Estimates from a network trained on simulations:

Calculations on Nb on β-Ga2O3(010) with ML-r2SCAN with HSE06 band edges (remark: this method failed a lab check) yield an electron barrier of 0.24 eV.
With ML-r2SCAN with HSE06 band edges, we obtain for an YTe contact to Ge(111) (remark: this method failed a lab check) an electron barrier of 0.50 eV.
Calculations on a NiSi2 contact to 6H-SiC(0001) with ML-r2SCAN with HSE06 band edges (remark: this method failed a lab check) yield an electron barrier of 0.82 eV.
With ML-r2SCAN with HSE06 band edges, we obtain for a ZrNi2Si2 contact to InAs(100) (remark: this method failed a lab check) an electron barrier of -0.34 eV.
With ML-r2SCAN with HSE06 band edges, we obtain for a ZrRu2 contact to InP(110) (remark: this method failed a lab check) an electron barrier of 0.25 eV.
Calculations on Ti3Rh5 on SiGe(001) with ML-r2SCAN with HSE06 band edges (remark: this method failed a lab check) yield an electron barrier of 0.69 eV.
With ML-r2SCAN with HSE06 band edges, we obtain for a ScAl3 contact to Ga2AsP(001) (remark: this method failed a lab check) an electron barrier of 0.81 eV.
Calculations on a Ti2Ga3 contact to 6H-SiC(000-1) with ML-r2SCAN with HSE06 band edges (remark: this method failed a lab check) yield an electron barrier of 0.96 eV.
Calculations on an YPt2 contact to InAlP2(110) with ML-r2SCAN with HSE06 band edges (remark: this method failed a lab check) yield an electron barrier of 1.01 eV.
With ML-r2SCAN with HSE06 band edges, we obtain for an IrO2 contact to Ga2AsSb(110) (remark: this method failed a lab check) an electron barrier of 0.27 eV.
With ML-r2SCAN with HSE06 band edges, we obtain for a TiRh3 contact to AlN(0001) (remark: this method failed a lab check) an electron barrier of 3.20 eV.
With ML-r2SCAN with HSE06 band edges, we obtain for a NbN contact to Si(111), with Mg segregation (remark: this method failed a lab check) an electron barrier of 0.50 eV.
With ML-r2SCAN with HSE06 band edges, we obtain for Ta2Si on β-Ga2O3(100) (remark: this method failed a lab check) an electron barrier of 0.28 eV.
Calculations on a V3Si contact to CdS(10-10) with ML-r2SCAN with HSE06 band edges (remark: this method failed a lab check) yield an electron barrier of 0.15 eV.
Calculations on a NbGe2 contact to N-terminated diamond(100) with ML-r2SCAN with HSE06 band edges (remark: this method failed a lab check) yield an electron barrier of 3.25 eV.
Calculations on a TaPt3 contact to Si(111), with Ir segregation with ML-r2SCAN with HSE06 band edges (remark: this method failed a lab check) yield an electron barrier of 0.74 eV.
Calculations on a Ta2B contact to Ge(100) with ML-r2SCAN with HSE06 band edges (remark: this method failed a lab check) yield an electron barrier of 0.51 eV.
Calculations on ZrZn2 on N-terminated diamond(001) with ML-r2SCAN with HSE06 band edges (remark: this method failed a lab check) yield an electron barrier of 3.42 eV.
With ML-r2SCAN with HSE06 band edges, we obtain for ScSn2 on Si(110) (remark: this method failed a lab check) an electron barrier of 0.41 eV.
Calculations on InBi on Si(001) with ML-r2SCAN with HSE06 band edges (remark: this method failed a lab check) yield an electron barrier of 0.61 eV.
Calculations on a Zr5Ge3 contact to AlGaN2(0001) with ML-r2SCAN with HSE06 band edges (remark: this method failed a lab check) yield an electron barrier of 0.90 eV.
With ML-r2SCAN with HSE06 band edges, we obtain for a Ti3Cu4 contact to CdS(000-1) (remark: this method failed a lab check) an electron barrier of 0.32 eV.
Calculations on a ZrGe2 contact to AlN(000-1) with ML-r2SCAN with HSE06 band edges (remark: this method failed a lab check) yield an electron barrier of 2.67 eV.
Calculations on Ca3Au on GaSb(110) with ML-r2SCAN with HSE06 band edges (remark: this method failed a lab check) yield an electron barrier of 0.23 eV.